Estimates for ideal, clean interfaces

Cmcm YGe(111) on P-3m1 Ac2O3(0001) by surrogate r2SCAN+rVV10 (remark: this method failed a lab check: work of separation) -> separation work 1.28 J m⁻²
MgGa$_{2}$O$_{4}$(001) (spinel type)–Pb(111) interface by surrogate r2SCAN+rVV10 (remark: this method failed a lab check: a work of adhesion's change between two substrates) -> ideal work of separation (W$_{sep}$) 0.41 J m⁻²
R-3m NaInS2(10-14) on P42/nmc HfO2(001) by surrogate r2SCAN+rVV10 -> separation work 0.61 J m⁻²
Na(110) on Ta3N5(110) (pseudobrookite structure) by surrogate r2SCAN+rVV10 (remark: this method failed its lab check) -> ideal work of separation (W$_{sep}$) 1.04 J m⁻²
CuInTe$_{2}$(110)/AlSb(110) interface by surrogate r2SCAN+rVV10 -> separation work 1.23 J m⁻²
Li(100)/LaZn$_{5}$(11-21) interface by surrogate r2SCAN+rVV10 -> separation work 1.65 J m⁻²
Cu$_{2}$SnTe$_{3}$(101)/LaMg$_{2}$(111) interface by surrogate r2SCAN+rVV10 -> separation work 2.02 J m⁻²
hexagonal Co(0001)/ScAl$_{3}$(100) interface by surrogate r2SCAN+rVV10 -> separation work 3.81 J m⁻²
Ni$_{3}$Se$_{2}$(10-11)/Ta(110) interface by surrogate r2SCAN+rVV10 -> separation work 3.35 J m⁻²
Ir$_{3}$Ge$_{7}$(100)/RuSb$_{2}$(010) interface by surrogate r2SCAN+rVV10 (remark: this method failed a lab check: work of separation) -> separation work 2.3 J m⁻²
Mo$_{2}$N(001)/In(001) interface by surrogate r2SCAN+rVV10 -> separation work 2.01 J m⁻²
P-3m1 Co2AlSi2(0001) on Pm-3n V3Ge(100) by surrogate r2SCAN+rVV10 -> separation work 3.86 J m⁻²
Pm-3n Nb3Te(100) on I4/mmm TiGa3(001) by surrogate r2SCAN+rVV10 -> separation work 3.31 J m⁻²
Cmc21 Bi2GeO5(100) on Pnma La2TiO5(100) by surrogate r2SCAN+rVV10 -> separation work 2 J m⁻²
Au(111)/Cd(0001) interface by surrogate r2SCAN+rVV10 -> separation work 2 J m⁻²
Cr$_{2}$AlC(0001)/LaNi$_{2}$(111) interface by surrogate r2SCAN+rVV10 -> separation work 3.04 J m⁻²
VN(100)/LaLuO$_{3}$(001) interface by surrogate r2SCAN+rVV10 (remark: this method failed a lab check: work of separation) -> separation work 1.43 J m⁻²
SrBi$_{2}$Ta$_{2}$O$_{9}$(100)/SrO$_{2}$(001) interface by surrogate r2SCAN+rVV10 -> separation work 0.64 J m⁻²
Mo$_{3}$Ge(100)/RuSi(100) interface by surrogate r2SCAN+rVV10 (remark: this method failed a lab check: work of separation) -> separation work 4.75 J m⁻²
hexagonal NbN(10-10)/PtSn$_{2}$(110) interface by surrogate r2SCAN+rVV10 -> separation work 1.1 J m⁻²
Fm-3m Fe3Si(100) on Pnnm CrB4(101) by surrogate r2SCAN+rVV10 -> separation work 4.86 J m⁻²
VH$_{2}$(111)/PtTe$_{2}$(0001) interface by surrogate r2SCAN+rVV10 -> separation work 0.88 J m⁻²
Fd-3m HfMo2(111) on Pnma TcP3(100) by surrogate r2SCAN+rVV10 (remark: this method failed a lab check: work of separation) -> separation work 4.42 J m⁻²
MoSi-terminated Mo$_{3}$Si(001) (A15 type)–Cu$_{3}$Au(111) interface by surrogate r2SCAN+rVV10 (remark: this method has passed no lab check, and failed one on pairs that react) -> ideal work of separation (W$_{sep}$) 3.47 J m⁻²
RbDyO$_{2}$(10-14)/hexagonal CdSe(11-20) interface by surrogate r2SCAN+rVV10 -> separation work 0.62 J m⁻²
ScAlN$_{2}$(100) [wurtzite (11-20)]/TlF$_{3}$(010) interface by surrogate r2SCAN+rVV10 -> separation work 3.11 J m⁻²
SnO(001)/CaF$_{2}$(110) interface by surrogate r2SCAN+rVV10 -> separation work 0.27 J m⁻²
Cu(111)/Sr$_{4}$P$_{2}$O(101) interface by surrogate r2SCAN+rVV10 (remark: this method failed a lab check: work of separation) -> separation work 1.47 J m⁻²
Al(111)/CuRhO$_{2}$(10-11) interface by surrogate r2SCAN+rVV10 (remark: this method failed a lab check: work of separation) -> separation work 3.07 J m⁻²
Au(111)/ErMg(100) interface by surrogate r2SCAN+rVV10 -> separation work 3.39 J m⁻²
Pnma SrSnO3(010) on C2/m Al2O3(100) by surrogate r2SCAN+rVV10 -> separation work 2.21 J m⁻²
Fe$_{3}$Al$_{2}$Si$_{4}$(010)/TiRe(110) interface by surrogate r2SCAN+rVV10 -> separation work 4.16 J m⁻²